Sc2HfTa2C4 (R-3m) | ML-r2SCAN meta-GGA | Young's modulus E: 282 GPa
Ga4PdMg3 (P4/mmm) | ML-r2SCAN meta-GGA | mean acoustic wave velocity: 2.10 km/s